Surrogate-model predictions

At the ML-predicted r²SCAN level, migration of the Cu interstitial in hexagonal La2O3 (1- charge state) shows a migration barrier of 0.79 eV. According to ML-predicted HSE06, a complex of substitutional P on the Si site and a C interstitial in beta-Si3N4 has a binding energy (positive means attraction) for neutral pair from neutral constituents of 2.82 eV. According to ML-predicted HSE06, Ca on In's site next to Y on In's site in bixbyite In2O3 (space group Ia-3) (remark: shallow levels aren't counted) has a (+/0) level relative to the valence band maximum of 0.42 eV. At the ML-predicted HSE06 level, a complex of substitutional F on the S site and a Cl interstitial in 2H-MoS2 shows a binding energy (positive means attraction) for (F_S-Cl_i) (q = 0) from F_S (q = 0) + Cl_i (q = 0) of 1.26 eV. At the surrogate HSE06 level, a complex of substitutional As on the N site and a Ni interstitial in AlN (remark: shallow levels aren't counted) shows a (2+/+) level relative to the valence band maximum of 1.42 eV. At the estimated r²SCAN level, Mo migration by the interstitial mechanism in ZnS (space group F-43m) (zinc-blende, charge +2) shows a migration barrier of 1.03 eV. At the ML-estimated HSE06 level, a complex of substitutional Sb on the Zn site and a Na interstitial in ZnO shows a binding energy (positive means attraction) for (Sb_Zn-Na_i) (q = +2) from Sb_Zn (q = +1) + Na_i (q = +1) of -0.46 eV. According to ML-HSE06, Cd on Ga's site next to Si on O's site in InGaZnO4 (space group P2/m) (an ordered alloy) has a binding energy (positive means attraction) for (Cd_Ga-Si_O) (q = +1) from Cd_Ga (q = -1) + Si_O (q = +2) of 1.38 eV. At the estimated HSE06 level, Mg on Al's site next to Nb on La's site in rhombohedral LaAlO3 (space group R-3c) (remark: shallow levels aren't counted) shows a (2+/+) level relative to the valence band maximum of 0.12 eV. At the estimated r²SCAN level, Mn migration by the interstitial mechanism in Si2N2O (space group Cmc21) (orthorhombic, charge +2) shows a migration barrier of 0.44 eV. At the estimated HSE06 level, Te on Si's site next to a vacancy of Si in 4H-SiC (space group P63mc) shows a binding energy (positive means attraction) for (Te_Si-V_Si) (q = -1) from Te_Si (q = 0) + V_Si (q = -1) of 2.75 eV. According to ML-r²SCAN, migration of the W interstitial in ordered zinc-blende InGaAs2 (3+ charge state) has a migration barrier of 1.23 eV.